H at an interstitial site in SrMoO₄ (strontium molybdate(VI)) (I4₁/a) was studied in ML-DD-RSH-CAM (remark: further charges may be stable), where its (+/0) charge transition level above the VBM equals 4.80 eV.
Within ML-DFT-HSE06, an O vacancy in GdIn₃O₆ (Ia3̄) (remark: further charges may be stable) is found to have a (+/0) charge transition level above the VBM of 2.71 eV.
A Se antisite on the Hg site in Hg₂CoSe₃ (Imm2) was studied in ML-r2SCAN+rVV10 with HSE06 band edges (remark: further charges may be stable), where its (+/0) charge transition level above the VBM equals 0.29 eV.
Within ML-DFT-HSE06, Cl on O's site in KC3O4N3 (C2/m) (remark: further charges may be stable) is found to have a (+/0) charge transition level above the VBM of 0.41 eV.
In at the Cd position in CsErCdSe₃ (Cmcm) was studied in ML-DFT-HSE06 (remark: further charges may be stable; 4f levels left out), where its (+/0) charge transition level above the VBM equals 2.19 eV.
Within ML-DFT-HSE06, a Si antisite on the Zn site in Zn₂SiO₄ (zinc orthosilicate) (Cmmm) (remark: further charges may be stable) is found to have a (+/0) charge transition level above the VBM of 3.88 eV.
Within ML-r2SCAN+rVV10 with HSE06 band edges, a Mg antisite on the P site in Ca₃Mg₂Zn₃NiP₆ (P2₁/c) (remark: further charges may be stable) is found to have a (+/0) charge transition level above the VBM of 0.57 eV.
Interstitial O in Zn2CaTeO6 (R-3) was studied in ML-r2SCAN with HSE06 band edges (remark: further charges may be stable), where its (+/0) charge transition level above the VBM equals 1.24 eV.
A vanadium antisite on the Sc site in Sc₃V₅Fe₂O₂₀ (P2₁2₁2₁) was studied in ML-DD-RSH-CAM (remark: further charges may be stable), where its (+/0) charge transition level above the VBM equals 2.33 eV.
Sb on Sn's site in CaHf2Sn4F23 (P-1) was studied in ML-r2SCAN with HSE06 band edges (remark: further charges may be stable), where its (+/0) charge transition level above the VBM equals 2.55 eV.
Within ML-r2SCAN+rVV10 with HSE06 band edges, Ho at the Sn position in HfSnS₃ (Pnma) (remark: further charges may be stable; 4f levels left out) is found to have a (+/0) charge transition level above the VBM of 1.64 eV.
N at the Se position in ThOSe (thorium oxide selenide) (P4/nmm) was studied in ML-r2SCAN with HSE06 band edges (remark: further charges may be stable), where its (+/0) charge transition level above the VBM equals 0.30 eV.
Si at the Al position in GaAlAs₂ (R3m) was studied in ML-r2SCAN+rVV10 with HSE06 band edges (remark: further charges may be stable), where its (+/0) charge transition level above the VBM equals 1.72 eV.
Al at the Sn position in ZrSnS₃ (Pnma) was studied in ML-DD-RSH-CAM (remark: further charges may be stable), where its (+/0) charge transition level above the VBM equals 1.33 eV.
Within ML-DFT-HSE06, Ga at the S position in CdS₂ (Pa3̄) (remark: further charges may be stable) is found to have a (+/0) charge transition level above the VBM of 0.66 eV.
Within ML-r2SCAN with HSE06 band edges, F at the S position in ZnSc₂S₄ thiospinel (remark: further charges may be stable) is found to have a (+/0) charge transition level above the VBM of 1.57 eV.